Surrogate-model predictions for known or invented materials (not simulated directly)

When Cr(110) on Ni2B(112) (CuAl2 structure) is calculated with ML-r²SCAN+rVV10 (remark: this method failed a lab check), the work of separation (WoS) is 4.43 J/m2.
We ran ML-r²SCAN+rVV10 on the TiN(001)–Ta2Si(112) interface (remark: this method failed a lab check) and found that its work of separation (WoS) is 2.49 J/m2.